crystal  symmetry  method  VB1–VB2 splitting in the spin channel of the VBM [eV]
CrMn(NO4)2  P21/m  ML-r²SCAN+U  0.028
Rb7TbFe6O2(PO4)8  P-1  ML-r²SCAN+U  0.013
Np2Tl3H8IBr4  I-4m2  ML-r²SCAN+rVV10  0.013
SrLu$_{4}$TeIrO$_{11}$  #25  ML-r²SCAN  0.055
K3Se6Sr2U  #12  ML-r²SCAN+rVV10  0.178
AcInIrO$_{6}$  #149  ML-r²SCAN  0.093
Cs2VF6  Immm  ML-r²SCAN+U  2.303
Ni$_{2}$Mn$_{3}$W(SiO$_{4}$)$_{6}$  #1  ML-r²SCAN+U  0.216
Cr$_{2}$S$_{2}$ICl  #25  ML-r²SCAN+rVV10  0.136
MnTiF6  P-1  ML-r²SCAN+U  0.297
GaNbMoO7  P-1  ML-r²SCAN+rVV10  0.017
AlFe(AsO$_{4}$)$_{2}$  #119  ML-r²SCAN+U  0.031
Ca$_{2}$FeUO$_{8}$  #65  ML-r²SCAN  0.084
NiVMoO$_{6}$  #1  ML-r²SCAN+U  0.468
KNiYCl$_{6}$  #149  ML-r²SCAN+U+rVV10  0.005
KBa2ReN4  P21  ML-r²SCAN  0.000